Estimates, from a fitted model

# ML-estimated band gap [eV]; ML-estimated melting point [K]
Pr0.4Gd0.6BS3: 2.73 1411
EuAlOS2: 1.82 1577
Ca2Si0.7Sn0.3B2O7 (P-421m): 5.85 1746
Cu2TeS3: 1.32 830
Ge3Bi2.94La0.06O10.5: 3.53 1237
NaIn0.96Fe0.04O2: 3.29 1820
AgCd2AlSe4: 1.86 1278
PdCs2S2: 1.83 1089
ScRbCs2Cl6: 5.59 1064
Cs2SnI3.4Br2.6: 1.59 742
TiYPS6: 1.65 1215
MgAs2S4: 2.20 793
Mn3Rb2Se4: 2.35 1325
NdSeI (Pnma): 2.52 1484
CsGaSn2S6: 2.83 1104
BaCuTeS: 0.85 1260
Pt3Hg2Cs6I22: 1.35 705
Na2Y2B1.92Al0.08O7: 5.23 1526
Sr2P2S7: 3.58 1097
SmIn3S6: 1.11 1338
Cs2K2Ho2S5: 3.28 1459
BaK2Ge0.85Sn0.15Se4: 2.61 1196
VNaCs2Se4 (Fddd, orthorhombic): 1.73 975
Al0.89In0.11N: 4.88 2363
CsPb2Cl1.57Br3.43: 3.84 726
Sb1.8As1.2S2: 1.08 831
NiOsSb6: 0.26 1108
HfAgNdTe4: 0.51 1402
Cu0.1Fe0.9Cr2Se4: 0.64 1332
YNaS2O6: 5.84 1005
Mg2TaNdO6: 4.62 2150
Be5Si2P4.5As1.5: 1.63 1728